Estimates, from a fitted model

For each compound: ML-estimated room-temperature thermal conductivity [W/mK]; ML-estimated formation energy [eV/atom]; ML-estimated volume modulus [GPa]; ML-estimated volume per atom [Å³]; ML-estimated hardness H [GPa]
Eu3 N4 Si2: 4.70, -1.4, 99, 15.33, 9.7
Fe2Zn3: 14.8, -0.05, 112, 13.45, 4.21
Bi1 Ni1 O1 S1: 4.02, -0.75, 81, 16.34, 2.70
potassium aluminum selenide (KAlSe₂): 1.59, -1.4, 21.9, 28.3, 1.02
As2 Ge2 O9: 10.3, -1.7, 54, 13.25, 6.0
Ca₀.₉₅Mg₀.₀₅CO₃ (space group R3̄c, #167): 2.85, -2.5, 74, 11.78, 2.66
As1 Er1 Ni1: 5.4, -1.1, 109, 17.66, 5.3
manganese cobalt sulfide (MnCo₂S₄): 4.28, -0.64, 97, 15.87, 4.36
H1 O1 Sb1: 2.84, -0.75, 22.1, 15.79, 2.06
O2 Sb2 Sr1 (space group I4/mmm, #139): 13.9, -1.8, 54, 21.4, 3.31
Ag0.95Na0.05Cl: 0.55, -0.70, 41.1, 21.8, 0.153
SrFe4Sb11.4As0.6: 1.71, -0.21, 89, 22.5, 4.32
dysprosium copper silicide (DyCuSi₂): 23.7, -0.61, 108, 16.95, 5.8
chromium silver selenide (CrAgSe₄): 0.97, -0.37, 52, 21.7, 2.02
Si6STe2: 4.91, -0.18, 33.1, 23.7, 3.69
germanous oxide: 6.4, -1.4, 39.6, 15.04, 3.52
Ge₀.₉₆₆₇Sn₀.₀₄₀₃Te₂: 1.32, -0.11, 22.5, 31.8, 1.55
intermetallic NbNiSn: 6.7, -0.29, 147, 17.20, 5.5
Bi2 Cl3 I6 Rb3 (space group P3̄m1, #164): 0.245, -1.2, 13.5, 41.0, 0.51
Ag2Te3: 6.5, -0.07, 39.8, 26.9, 1.10
Dy3 O7 Sb1 (space group Cmcm, #63): 1.74, -3.3, 165, 13.14, 10.5
Cu3NbS3.3Se0.7 (space group P-43m): 3.01, -0.69, 45.4, 20.5, 3.52
Cl3 In1 (space group P2₁/c, #14): 1.53, -1.4, 13.2, 26.6, 0.63
SbH4Br6N: 0.66, -0.40, 11.6, 22.7, 0.56